Surrogate-model predictions

cubic GaSb(110) with an antifluorite Rh$_2$P(111) overlayer by surrogate r2SCAN+rVV10 (remark: this method failed a lab check: work of separation) -> ideal work of separation 1.6 J m-2
cubic SnF$_3$(110) with a tetragonal CuGaTe$_2$(110) overlayer by surrogate r2SCAN+rVV10 -> ideal work of separation 0.4 J m-2
bcc Li(110) with an orthorhombic BiTi$_8$O$_7$(010) overlayer by surrogate r2SCAN+rVV10 -> ideal work of separation 1.7 J m-2
cubic BP(100) with a cubic PbTiO$_3$(100) overlayer by surrogate r2SCAN+rVV10 -> ideal work of separation 2 J m-2